Estimates, from a fitted model

For each compound: ML-estimated total thermal conductivity [W/(cm K)]; ML-estimated point of fusion [kelvin]; ML-estimated Debye temperature θ_D [K]
orthorhombic GdKP2 (Cmme) 0.0239 1391 252
CsBaF3 0.0155 1282 220
Sr4HoB3O10 0.0156 1818 408
CdF7LiZn2 0.0226 1090 356
CsHo(WO4)2 0.0227 1598 291
KAg1.8Cu0.2AsO4 0.0095 1014 236
monoclinic Al2S7Si2 (C2/m) 0.0305 1105 309
MnPO3 0.0374 1343 469